| formula | space group | system | method | remark | result |
|---|---|---|---|---|---|
| In2SiTe (110) | I-42d, tetragonal | - | an ML model of the study of adsorption in HSE06+D4 (starting from r2SCAN+rVV10's structures) | - | S adsorption energy (HSE06+D4) -0.7 eV |
| intermetallic Ca2Cu2Ir | C2/c, monoclinic | - | ML-r²SCAN | - | intraband plasma frequency 3.2 eV |
| K2Te(111) on InGaO3(0001) | - | - | ML-r2SCAN+rVV10 | this method failed a lab check | work per unit area to separate the interface into two free surfaces 0.5 J m⁻² |
| interface of In0.375Ga0.625As0.0625Sb0.9375 with In0.0625Al0.25Ga0.6875Sb, coherently strained to (110)-oriented In0.125Al0.875Sb | - | - | ML-HSE06 + spin-orbit coupling | this method failed a lab check | valence band offset (first layer relative to the second layer) 0.1 eV |
| intermetallic CaLaZn8Ni2 | P-6m2, hexagonal | - | ML-HSE06 | - | predicted VBM–CBM gap 0.0 eV |
| HfNbScO6 (hafnium niobium scandium oxide) | P-31c, trigonal | - | ML-r2SCAN+U | - | electron effective mass m* 2.2 m0 |
| Pm-3m TaIr3(110) on I-42d ZnGeAs2(101) | - | - | ML-r2SCAN+rVV10 with HSE06 band edges | this method failed a lab check | n-SBH 0.8 eV |
| CdFr2F2Cl2 | I4/mmm, tetragonal | - | ML-r2SCAN+rVV10 | - | hole effective mass mh* 2.9 m0 |
| amorphous In0.2As0.37Se0.43 | - | - | ML-r2SCAN+rVV10 | a learned potential made the glass | density 5.1 g/cm3 |
| CoFe4F15 (cobalt iron fluoride) | P2_1/m, monoclinic | - | ML-r2SCAN+U, with HSE06's ε∞ | - | static εr 9 |
| TiBa3GeO7 | Pnma, orthorhombic | - | ML-DD-r2SCANH with spin-orbit coupling | - | predicted VBM–CBM gap 6.6 eV |
| CsZr2N3 (cesium zirconium nitride) | P6_3/mmc, hexagonal | N_Cs defect | ML-r2SCAN with HSE06 band edges | further charges may be stable | (0/+1) level relative to the valence band maximum 0.7 eV |
| B7Te3 (001) | C2/m, monoclinic | - | ML-r2SCAN+rVV10 | - | surface energy σ 0.2 J m⁻² |
| interface of β-Al0.75Ga1.25O3 with β-Al1.5In0.5O3, coherently strained to (001)-oriented β-Ga2O3 | - | - | an ML model of a dielectric-dependent hybrid + spin-orbit coupling | this method failed a lab check | valence band offset (first layer relative to the second layer) 0.2 eV |
| N in Ni at 600 K | - | - | ML-r²SCAN | - | grain boundary segregation free energy -0.9 eV |
| Tl3Ag on amorphous Al2O3 with 7 O/nm² between them | - | - | ML-r²SCAN | a learned potential made the glass; this method failed a lab check | effective work function 5.2 eV |
| Sr2Hf7O16 (strontium hafnium oxide) | R-3, rhombohedral | Sr vacancy (Va_Sr) diffusion, ion charge: 2, path: the easiest | ML-r2SCAN on a learned potential's paths | - | activation barrier for hopping 1.4 eV |
| amorphous Hf0.64La0.22Ta0.14O1.96 | - | - | ML-r2SCAN with HSE06's shift | a learned potential made the glass; this method failed a lab check | predicted Tauc gap energy ET 5.2 eV |
| Y2C3(100) contact on BaMoO4(001) | - | - | ML-r2SCAN+rVV10 with HSE06 band edges | this method failed a lab check | n-SBH 0.6 eV |
| Pd12Fe4Ga2AlLa3 | P3m1, trigonal | - | ML-r²SCAN | - | intraband plasma frequency 2.6 eV |
| Hf3Ca on a-ZrO2 | - | - | ML-r²SCAN | a learned potential made the glass | unrelaxed Wad 3.5 J m⁻² |
| BiSc0.75In0.25O3/BiAlO3 on PbSnO3(001) | - | - | an ML model of a dielectric-dependent hybrid + spin-orbit coupling | this method failed a lab check | valence band offset (first layer relative to the second layer) 0.1 eV |
| Er5Si3 on AlP(001) | - | - | ML-r²SCAN | - | γ_int -0.1 J m⁻² |
| Ba2Er3VO8 (barium erbium vanadium oxide) | P-1, triclinic | - | ML-PBEsol+U | - | static εr 21 |